Within ML-r2SCAN+U, trigonal Mn2 O5 Y2 [P3̄m1] (remark: without LO-TO splitting) is found to have a highest optical phonon frequency at Γ of 597 1/cm.
SnGePb2Se4 [Cmce] was studied in ML-r2SCAN+rVV10 (remark: without LO-TO splitting), where its highest optical phonon frequency at Γ equals 201 1/cm.
Within ML-DFT-r2SCAN, trigonal Al1 Fe1 H6 K1 [P312] (remark: without LO-TO splitting) is found to have a highest optical phonon frequency at Γ of 1741 1/cm.
Within ML-DFT-r2SCAN, tetragonal O8 Pd1 Tc2 [P4̄] (remark: without LO-TO splitting) is found to have a highest optical phonon frequency at Γ of 993 1/cm.
monoclinic Al2 As3 Rb3 [P2₁/m] was studied in ML-r2SCAN+rVV10 (remark: without LO-TO splitting), where its highest optical phonon frequency at Γ equals 397 1/cm.
orthorhombic Cl2 O1 Pa1 [Pbam] was studied in ML-DFT-r2SCAN (remark: without LO-TO splitting), where its highest optical phonon frequency at Γ equals 531 1/cm.
Within ML-DFT-r2SCAN, BiAsSe3 [P21/m] (remark: without LO-TO splitting) is found to have a highest optical phonon frequency at Γ of 232 1/cm.
orthorhombic CsBiCl₃·2H₂O [Pcca] was studied in ML-r2SCAN+U (remark: without LO-TO splitting), where its highest optical phonon frequency at Γ equals 3693 1/cm.
Within ML-DFT-r2SCAN, orthorhombic Ge4 O4 Se5 Si1 Te1 [C222₁] (remark: without LO-TO splitting) is found to have a highest optical phonon frequency at Γ of 1051 1/cm.
Within ML-r2SCAN+rVV10, rhombohedral Gd1 Sb2 Tl1 [R3̄m] (remark: without LO-TO splitting) is found to have a highest optical phonon frequency at Γ of 140 1/cm.
monoclinic Bi2 Ca2 O5 [P2₁/c] was studied in ML-DFT-r2SCAN (remark: without LO-TO splitting), where its highest optical phonon frequency at Γ equals 601 1/cm.
Ag5(YF4)F4 [I-4] was studied in ML-DFT-r2SCAN (remark: without LO-TO splitting), where its highest optical phonon frequency at Γ equals 419 1/cm.
trigonal Ag2 Au1 O6 Sc3 [P3̄m1] was studied in ML-DFT-r2SCAN (remark: without LO-TO splitting), where its highest optical phonon frequency at Γ equals 691 1/cm.
orthorhombic P2 Se9 U2 [Cmce] was studied in ML-r2SCAN+U (remark: without LO-TO splitting), where its highest optical phonon frequency at Γ equals 473 1/cm.
Within ML-r2SCAN+rVV10, chalcopyrite-type ZnSnSb₂ (remark: without LO-TO splitting) is found to have a highest optical phonon frequency at Γ of 201 1/cm.
ZnBeO2 [P21] was studied in ML-r2SCAN+U (remark: without LO-TO splitting), where its highest optical phonon frequency at Γ equals 826 1/cm.